AlSn (space group Pm-3m), (211) facet | ML-r2SCAN meta-GGA | E_surf: 0.35 J m-2